Formula & Theory & Remark & Interfacial work of separation [J m-2] \\
\hline
bilayer Tl2SbTe2 & ML-r²SCAN+rVV10 & this method failed a lab check & 0.368 \\
double-layer Ag₂IF(H₂O) & ML-r²SCAN+rVV10 & this method failed a lab check & 0.568 \\
bilayer WAg2Se4 & ML-r²SCAN+rVV10 & this method failed a lab check & 0.280 \\
double-layer HfNCl & ML-r²SCAN+rVV10 & this method failed a lab check & 0.251 \\
double-layer V₂O₅ & ML-r²SCAN+rVV10 & this method failed a lab check & 0.435 \\
double-layer Bi₂NSe₂ & ML-r²SCAN+rVV10 & this method failed a lab check & 0.336 \\
double-layer Ni(OH)₂ & ML-r²SCAN+rVV10 & this method failed a lab check & 0.643 \\
double-layer ThSe₃ & ML-r²SCAN+rVV10 & this method failed a lab check & 0.277 \\
bilayer CoPtTe4 & ML-r²SCAN+rVV10 & this method failed a lab check & 0.720 \\
double-layer InS & ML-r²SCAN+rVV10 & this method failed a lab check & 0.244 \\
double-layer NbMoTe₅ & ML-r²SCAN+rVV10 & this method failed a lab check & 0.371 \\
bilayer NbRhSe4 & ML-r²SCAN+rVV10 & this method failed a lab check & 0.354 \\
double-layer CuC₃NH₄I & ML-r²SCAN+rVV10 & this method failed a lab check & 0.224 \\
double-layer RhSeCl & ML-r²SCAN+rVV10 & this method failed a lab check & 0.276 \\
bilayer VS₂Br₂ (space group 12) & ML-r²SCAN+rVV10 & this method failed a lab check & 0.220 \\
double-layer NbF₄ & ML-r²SCAN+rVV10 & this method failed a lab check & 0.428 \\
double-layer Li₂WSe₄ & ML-r²SCAN+rVV10 & this method failed a lab check & 0.205 \\
double-layer NbRhTe₄ & ML-r²SCAN+rVV10 & this method failed a lab check & 0.367 \\
bilayer MnBr2 & ML-r²SCAN+rVV10 & this method failed a lab check & 0.195 \\
double-layer Co₃S₂O₆Br₂ & ML-r²SCAN+rVV10 & this method failed a lab check & 0.274 \\
bilayer HgCl2(H2S)2 & ML-r²SCAN+rVV10 & this method failed a lab check & 0.310 \\
bilayer YSe3 & ML-r²SCAN+rVV10 & this method failed a lab check & 0.372 \\
double-layer LuPS₄ & ML-r²SCAN+rVV10 & this method failed a lab check & 0.228 \\